Surrogate-model predictions

Task: estimate the surrogate HSE06 result for substitutional Y on the Al site immediately neighbouring substitutional Sc on the Al site in α-Al2O3.
Answer: binding energy of the complex formed via Sc_Al(+1) + Y_Al(+1) → Sc_Al–Y_Al(+2) 0.06 eV

Q: What does ML-predicted HSE06 give for the La_Hf-F_i pair in monoclinic HfO2 [P21/c] (remark: shallow levels aren't counted)?
A: The transition level above valence band (0/-2) is 1.69 eV.

Task: estimate the estimated HSE06 result for a nearest-neighbor pair of a Zr_Ga substitution and Cl substituting for N in wurtzite GaN.
Answer: binding energy (positive if they attract) (Cl_N(0) + Zr_Ga(+1) → Cl_N–Zr_Ga(+1)) 0.24 eV

Task: estimate the ML-estimated HSE06 result for S_Si with a neighbouring V_Si [+2] in SiC [P63mc] (4H).
Answer: energy barrier for diffusion (excluding formation) 6.46 eV

Q: What does estimated HSE06 give for Bi_i carrying total charge +5 in monoclinic ZrO2?
A: The diffusion barrier is 2.26 eV.

Q: What does surrogate HSE06 give for the Si_Ga-W_Ga pair in β-Ga2O3?
A: The binding energy (attraction positive) for Si_Ga(+1) + W_Ga(+3) → Si_Ga–W_Ga(+4) is -0.83 eV.